Surrogate-model predictions

When Fm-3m DyH2(111) on Cc Ga2S3(010) is calculated with estimated r²SCAN+rVV10 (remark: this method failed a lab check: work of separation), the work of separation W_sep is 1.11 J m⁻².
We ran estimated r²SCAN+rVV10 on tetragonal Hf2Ge (112) covered by cubic ZrB12 (111) and found that its work of separation W_sep is 4.98 J m⁻².
We ran estimated r²SCAN+rVV10 on trigonal SrZn2As2 (10-11) covered by trigonal La2O2Se (01-11) and found that its work of separation W_sep is 1.13 J m⁻².
When tetragonal GeO2 (110) covered by hexagonal Dy (10-11) is calculated with estimated r²SCAN+rVV10 (remark: this method failed a lab check: work of separation), the work of separation W_sep is 3.59 J m⁻².
We ran estimated r²SCAN+rVV10 on rhombohedral MgCN2 (01-12) covered by hexagonal LiPd (10-10) (remark: this method failed a lab check: work of separation) and found that its work of separation W_sep is 0.78 J m⁻².
When cubic HfO2 (111) covered by cubic ThN (100) is calculated with estimated r²SCAN+rVV10 (remark: this method failed a lab check: work of separation), the work of separation W_sep is 1.52 J m⁻².
We ran estimated r²SCAN+rVV10 on C49-structured HfSi2 (101) covered by V (110) (remark: this method has passed no lab check, and failed one on pairs that react) and found that its work of separation W_sep is 3.94 J m⁻².
We ran estimated r²SCAN+rVV10 on Fm-3m AcH2(110) on Cmcm TiSi2(010) and found that its work of separation W_sep is 1.67 J m⁻².
We ran estimated r²SCAN+rVV10 on tetragonal ZrSiS (001) covered by orthorhombic CrB (010) and found that its work of separation W_sep is 2.28 J m⁻².
When P42/mnm TaO2(100) on Im-3m Li(110) is calculated with estimated r²SCAN+rVV10, the work of separation W_sep is 1.38 J m⁻².
When P-62m TaN(10-10) on P6/mmm SrPd5(10-10) is calculated with estimated r²SCAN+rVV10, the work of separation W_sep is 4.28 J m⁻².
We ran estimated r²SCAN+rVV10 on tetragonal CuAlS2 (101) covered by orthorhombic Rb2P3 (001) and found that its work of separation W_sep is 0.42 J m⁻².
We ran estimated r²SCAN+rVV10 on orthorhombic Sr2PdO3 (001) covered by rhombohedral KSmS2 (10-14) and found that its work of separation W_sep is 0.78 J m⁻².
When cubic Ge (111) covered by hexagonal NiAs (10-10) is calculated with estimated r²SCAN+rVV10 (remark: this method failed a lab check: work of separation), the work of separation W_sep is 1.51 J m⁻².
When P6/mmm CoSn(0001) on P-3m1 TiTe2(0001) is calculated with estimated r²SCAN+rVV10, the work of separation W_sep is 0.91 J m⁻².
When tetragonal TlInSe2 (100) covered by rhombohedral Pt2Te3 (0001) is calculated with estimated r²SCAN+rVV10 (remark: this method failed a lab check: work of separation), the work of separation W_sep is 0.29 J m⁻².
We ran estimated r²SCAN+rVV10 on monoclinic InTaO4 (110) covered by orthorhombic Sr2SnS4 (100) and found that its work of separation W_sep is 1 J m⁻².
We ran estimated r²SCAN+rVV10 on cubic Lu2Ti2O7 (110) covered by monoclinic TaSe3 (001) (remark: this method failed a lab check: work of separation) and found that its work of separation W_sep is 0.4 J m⁻².
When I41/amd Mo2N(101) on R-3m BaTiF6(11-20) is calculated with estimated r²SCAN+rVV10 (remark: this method failed a lab check: work of separation), the work of separation W_sep is 0.98 J m⁻².
We ran estimated r²SCAN+rVV10 on hexagonal Zn (10-10) covered by monoclinic NbTe2 (20-1) and found that its work of separation W_sep is 0.55 J m⁻².
When orthorhombic Sr2Ta2O7 (010) covered by rhombohedral NaYS2 (10-14) is calculated with estimated r²SCAN+rVV10, the work of separation W_sep is 0.87 J m⁻².
When h-YInO3 (10-10) covered by pyrite-type PdAs2 (100) is calculated with estimated r²SCAN+rVV10 (remark: this method failed a lab check: work of separation), the work of separation W_sep is 0.96 J m⁻².
We ran estimated r²SCAN+rVV10 on Fd-3m LaMg2(111) on Cmce Ga(111) and found that its work of separation W_sep is 2.49 J m⁻².
When orthorhombic KAuO2 (011) covered by tetragonal Ta3B2 (100) is calculated with estimated r²SCAN+rVV10 (remark: this method failed a lab check: work of separation), the work of separation W_sep is 4.72 J m⁻².